Within ML-RPBE, FeAl<sub>3</sub>Zn<sub>2</sub>(110) (Pbcn) is found to have an adsorption energy of N by RPBE of -0.67 eV.

Within an ML model of the study of adsorption in HSE06+D4 (starting from r2SCAN's structures), MoFe<sub>6</sub>As<sub>4</sub>(100) (I4mm) is found to have an adsorption energy of H by HSE06+D4 of -0.63 eV.

The (010) surface of Sr3InGaAs4 (Pc) was studied in an ML model of the study of adsorption in HSE06 (starting from r2SCAN+rVV10's structures), where its adsorption energy of O by HSE06 equals 0.21 eV.

Within ML-RPBE, Ti<sub>3</sub>TaN<sub>4</sub>(100) (Pm-3m) is found to have an adsorption energy of N by RPBE of 0.36 eV.

Within ML-RPBE, the (01-1) surface of ScGa5(BO3)6 (P-1) is found to have an adsorption energy of N by RPBE of 2.73 eV.

Within an ML model of the study of adsorption in HSE06+D4 (starting from r2SCAN's structures), Rh<sub>2</sub>O<sub>3</sub>(100) (C2/m) is found to have an adsorption energy of F by HSE06+D4 of 0.50 eV.

Within ML-r2SCAN, PtRu<sub>5</sub>(103) (P4/mmm) is found to have an adsorption energy of O by r2SCAN of -0.57 eV.

Within ML-RPBE, Cd<sub>8</sub>NiRh(211) (Im-3m) is found to have an adsorption energy of H by RPBE of -0.22 eV.

TiMo<sub>6</sub>(02-21) (R-3m) was studied in ML-RPBE, where its adsorption energy of HCOO by RPBE equals -2.46 eV.

Within ML-RPBE, Y<sub>12</sub>Cd<sub>7</sub>Pd<sub>3</sub>Pt(001) (P4/mmm) is found to have an adsorption energy of CO by RPBE of -2.21 eV.

Hf<sub>6</sub>Hg<sub>4</sub>C<sub>5</sub>(0001) (P-3m1) was studied in an ML model of the study of adsorption in HSE06 (starting from r2SCAN's structures), where its adsorption energy of CO by HSE06 equals -0.08 eV.

Within an ML model of the study of adsorption in HSE06 (starting from r2SCAN+rVV10's structures), TiSe<sub>3</sub>(001) (P2<sub>1</sub>/m) is found to have an adsorption energy of CO by HSE06 of 0.00 eV.